At the ML-DFT-r2SCAN level, a BaB2S4(1 5 1) slab in Cccm shows a mean in-plane tensile surface stress of 0.63 N/m. At the ML-DFT-r2SCAN level, an YCoFe2Al7(0 1 0) slab in Pbam shows a mean in-plane tensile surface stress of 0.54 N/m. At the ML-r2SCAN+U level, a dolomite-type CaCo(CO3)2(0001) slab shows a mean in-plane tensile surface stress of -0.02 N/m. According to ML-DFT-r2SCAN, an Y5SbSe5(0 1 0) slab in C2/m has a mean in-plane tensile surface stress of 1.11 N/m. According to ML-DFT-r2SCAN, a Zn4SrS5(0 1 0) slab in Cm has a mean in-plane tensile surface stress of 0.27 N/m. At the ML-DFT-r2SCAN level, a Cs4SrHg3F12(3 1 0) slab in Im-3m shows a mean in-plane tensile surface stress of -0.04 N/m. At the ML-DFT-r2SCAN level, the (100) surface of SrCeO3 in Pnma shows a mean in-plane tensile surface stress of 0.11 N/m. At the ML-DFT-r2SCAN level, the (11-22) surface of BiVSiO6 in P-6c2 shows a mean in-plane tensile surface stress of -0.33 N/m. According to ML-r2SCAN+rVV10, a Sb2GeS4(1 0 0) slab in Pnma has a mean in-plane tensile surface stress of 0.14 N/m. At the ML-r2SCAN+rVV10 level, a La3Cr3Cl2(1 0 0) slab in C2/m shows a mean in-plane tensile surface stress of 0.25 N/m. At the ML-DFT-r2SCAN level, the (210) surface of K2MgV2O7 in P42/mnm shows a mean in-plane tensile surface stress of 0.29 N/m. According to ML-DFT-r2SCAN, a Ra2Mn3O10(1 0 0) slab in C2/m has a mean in-plane tensile surface stress of 0.41 N/m. According to ML-DFT-r2SCAN, a MgP2(0 0 1) slab in P43212 has a mean in-plane tensile surface stress of 0.27 N/m. According to ML-DFT-r2SCAN, the (12-31) surface of TaV2C2 in P-3 has a mean in-plane tensile surface stress of 3.01 N/m. According to ML-DFT-r2SCAN, a Sr2Al2Cu7Pd(1 1 1) slab in Cmcm has a mean in-plane tensile surface stress of 0.82 N/m. At the ML-DFT-r2SCAN level, the (103) surface of Ni15B10Pd33 in I4/mmm shows a mean in-plane tensile surface stress of 1.91 N/m.